Surrogate-model predictions

| Formula | Space group | System | Method | Result |
|---|---|---|---|---|
| ZrSiO4 | I41/amd | migration of interstitial Te, zircon-type, charge +2 | ML-predicted r2SCAN | migration barrier 0.58 eV |
| Si | Fd-3m | diffusing Be interstitials with charge 0, diamond-cubic | surrogate r2SCAN | activation energy for migration 0.63 eV |
| ZnSe | F-43m | Sc hopping via vacancies, zinc-blende, on Zn's site, paired with a vacancy of Zn, charge -1 | surrogate r2SCAN | hopping barrier for long-range diffusion 1.47 eV |
| AlAs | - | +1 state of interstitial Zr atoms, zinc-blende | ML-estimated HSE06 | migration energy 2.18 eV |
| SnO | P4/nmm | In_int [+3], tetragonal | ML-r2SCAN | activation energy for migration 0.77 eV |
| GeO2 | - | interstitial Fe atom in charge state 0, rutile | surrogate r2SCAN | migration barrier 0.35 eV |
| Al2O3 | C2/m | yttrium migration by the interstitial mechanism, θ-phase, charge +3 | ML-r2SCAN | migration barrier 1.41 eV |
| Sc2O3 | Ia-3 | Mn on interstitial sites [+3], bixbyite | ML-r2SCAN | long-range migration barrier 1.33 eV |
| CaF2 | Fm-3m | vanadium migration by the interstitial mechanism, fluorite-type, charge +1 | ML-estimated HSE06 hybrid DFT | migration barrier 1.67 eV |
| ZnS | - | interstitial Ti atom in charge state +2, zinc-blende | ML-predicted r2SCAN | migration enthalpy 1.21 eV |
| zinc-blende ZnTe | - | +2 state of Mg in interstitial configuration | ML-predicted r2SCAN | migration barrier 0.72 eV |
| Y2O3 | Ia-3 | migration of interstitial Mn, bixbyite, charge +4 | estimated r2SCAN | migration barrier 1.59 eV |
| SiC | F-43m, No. 216 | interstitial vanadium diffusion, 3C, 2+ charge state | ML-DFT (r2SCAN) | migration barrier 2.77 eV |
| Si3N4 | - | diffusing Ti interstitials [+4], β-phase | surrogate r2SCAN | migration energy 0.57 eV |
| Y3Al5O12 | Ia-3d | S migration by the interstitial mechanism, garnet, charge 0 | surrogate r2SCAN | activation energy for migration 0.64 eV |
| hexagonal La2O3 | - | 0 state of S on interstitial sites | estimated r2SCAN | diffusion barrier 0.88 eV |